Estimates, from a fitted model

Columns: ML-estimated thermal conductivity [W/(m K)]; ML-estimated melting point [kelvins]; ML-estimated polycrystalline bulk modulus [GPa]
Co₃BC₃ | 15.0 1400 240
CoScSBr₂ | 2.45 1200 26
Na2CaP2ZnO8 | 1.69 1300 69
BiYbZr | 5.9 1800 67
GST427 | 0.83 800 38
Sm2Be2SiO7 | 3.50 1900 160
Tm₃GdCa₄O₁₀ | 1.61 2300 130
Na₈GeS₆ | 1.60 1100 30
Ir₀.₆₉La₀.₃₁O₁.₉₂₆ (Fm3̄m) | 6.1 1800 170
TlBi₀.₂₈Sb₀.₇₂Te₂ | 0.78 860 36
diphosphorus trisulfide | 2.91 580 14
Cu₂RbSe₃ | 6.3 900 34
LiBeRh | 60 1300 90
BeBa₃K₁₂GeP₈ | 0.83 1000 22
EuBa₂P₂ | 1.32 1600 37
Ba₂CsCl₅ | 0.80 1100 24
Mn₃Si₂O₆ | 3.07 1600 120
Pr₂CdSe₄ | 1.30 1600 60
Pr3GaO6 | 2.52 2200 130
Zn3Ga2Se6 | 3.82 1400 50
AgGa₂KSe₄ | 0.78 1000 30
AgCrTe₂ | 0.64 1100 46
Rb3CeP2S8 | 0.84 1100 22
ordered Ca₀.₇₅Sr₀.₂₅S | 7.2 2500 61